Task: estimate the ML-r²SCAN with HSE06 band edges result for ZrVSi deposited on AlGaN2(10-10) (remark: this method failed a lab check).
Answer: Schottky barrier Φn 1.68 eV

Task: estimate the ML-DFT (r2SCAN) result for monoclinic Ce2FeSe5 in No. 15.
Answer: bulk modulus B0 61 GPa

Q: What does ML-DFT (r2SCAN) give for the tetragonal In2Nb3 (101) surface in No. 127?
A: The surface energy is 1.75 J m⁻².

Q: What does ML-DFT (r2SCAN) give for a-SiO2 with a Pb3Ba metal gate (remark: a learned potential made the glass; this method failed a lab check)?
A: The eWF is 3.12 eV.

Q: What does ML-B3LYP give for hexagonal Bi16Pr16O47Se in No. 189?
A: The ΔHf is -2.39 eV atom⁻¹.

Task: estimate the ML-r²SCAN+rVV10 result for amorphous Si68B32 oxynitride with 14% N (remark: a learned potential made the glass).
Answer: ρ 2.17 g/cm^3

Task: estimate the ML-DFT (r2SCAN) result for the rhombohedral Pd2Sr3Sb6 (01-12) surface in No. 167.
Answer: surface energy 0.49 J m⁻²

Task: estimate the ML-DFT (r2SCAN) result for monoclinic Sn4RhIrBa2 in No. 5.
Answer: shear elastic modulus 26.2 GPa